Values estimated by a neural network for materials that may not exist (not simulated directly):

Within ML-r2SCAN, orthorhombic Pb₃Li₁₄Na₂O₁₄ (Immm) (at 300 K) is found to have a phonon thermal conductivity κph in grains of size 100 nm of 1.97 W/m·K.

Within ML-r2SCAN, monoclinic ordered Cd₀.₅Zn₀.₅S (C2/m) (at 300 K) is found to have a phonon thermal conductivity κph in grains of size 100 nm of 1.72 W/m·K.

rhombohedral CaLaPO (R-3m) (at 300 K) was studied in ML-r2SCAN, where its phonon thermal conductivity κph in grains of size 100 nm equals 3.25 W/m·K.

Within ML-r²SCAN+rVV10, CuIn3P2Te2 (Cmm2) (at 300 K) is found to have a phonon thermal conductivity κph in grains of size 100 nm of 4.5 W/m·K.

Within ML-r2SCAN, monoclinic Na₂CrO₄·4H₂O (P2₁/c) (at 300 K) is found to have a phonon thermal conductivity κph in grains of size 100 nm of 1.30 W/m·K.

tetragonal TaAlMg₂O₆ (I4/m) (at 300 K) was studied in ML-r2SCAN, where its phonon thermal conductivity κph in grains of size 100 nm equals 4.7 W/m·K.

monoclinic strontium thorate (SrThO₃) (P2₁/c) (at 300 K) was studied in ML-r2SCAN, where its phonon thermal conductivity κph in grains of size 100 nm equals 1.90 W/m·K.

Within ML-r2SCAN, tetragonal Gd₂Hf₄Te₃Pd₃O₂₃ (I4₁/acd) (at 300 K) is found to have a phonon thermal conductivity κph in grains of size 100 nm of 2.41 W/m·K.